Read every value below as a machine-learned estimate of what the stated method would give, not as a calculation or measurement. Some random noise has been added.

In the surrogate HSE06 description of the Li_i defect next to the Cd-on-Hf substitution in monoclinic HfO2 (remark: all defects neutral), the binding energy is 5.27 eV.
Note that the surrogate HSE06 binding energy (neutral pair relative to its separate neutral parts, positive if bound) for Si on the O sublattice as a nearest neighbour of one vanadium atom in place of a host Sc atom in bixbyite Sc2O3 is about 4.9 eV.
This section concerns B at an interstitial site directly beside substitutional Ga on the Sn site in SnO, whose neutral-pair binding energy (positive when the pair is more stable than its separate neutral parts) in surrogate HSE06 is 1.6 eV.
What does surrogate HSE06 give for the neutral-pair binding energy of B at a site normally held by Hf with an extra C atom between lattice sites as its nearest neighbour in polar orthorhombic HfO2? 3.6 eV.
For a system consisting of Fe at an interstitial site and Ti at a site normally held by Zr in adjacent positions in the ZrO2 lattice, the surrogate HSE06 pair binding strength (energy by which the neutral pair lies below its separate neutral constituents) is 1.2 eV.
Surrogate HSE06 | the O_i defect as a nearest neighbour of one Cl atom in place of a host O atom in θ-Al2O3 (remark: all defects neutral) | defect-defect binding energy | 2.6 eV
Evaluating the pair stabilization energy (energy saved by combining two neutral defects into a neutral complex) for the V_W defect in the first coordination shell of a single Sn atom replacing W in bulk 2H-WSe2 with surrogate HSE06 gives 0.19 eV.
With the surrogate HSE06 functional, the binding energy (energy released when two neutral defects form a neutral pair) for bulk 2H-WS2 with interstitial Mn sitting right next to vanadium at a site normally held by W works out to 1.8 eV.
If surrogate HSE06 is used for the V_As defect directly beside substitutional Na on the Ga site in GaAs (F-43m), the resulting association energy (energy released on pairing, with all species neutral) is 3.4 eV.
Surrogate HSE06 binding energy (energy released when two neutral defects form a neutral pair) for a pair of adjacent defects in ZnS comprising Sb at a site normally held by S and the Ag-on-Zn substitution: 1.17 eV.
With exchange and correlation described by surrogate HSE06, the pair binding strength (energy by which the neutral pair lies below its separate neutral constituents) for an extra Li atom between lattice sites directly beside a single H atom replacing O in orthorhombic Si2N2O is about 2.96 eV.
The surrogate HSE06 number for the binding energy (separated minus paired, all defects neutral) of the first-neighbour pair formed by the Ta interstitial and the Si-on-As substitution in BAs is 2.7 eV.
The surrogate HSE06 result for the pair binding energy (neutral charge states, negative if unbound) of an interstitial vanadium atom in the first coordination shell of Sb occupying one O site in wurtzite ZnO is about 2.2 eV.
If you need the pair stabilization energy (energy saved by combining two neutral defects into a neutral complex) for GaAs (F-43m) with interstitial Hf sitting right next to an interstitial O atom, surrogate HSE06 gives 2.0 eV.
Surrogate HSE06 predicts the pair binding energy (energy of the isolated neutral defects minus that of the neutral pair) for interstitial Au immediately neighbouring Sb occupying one Ti site in anatase TiO2 to be about 1.8 eV.
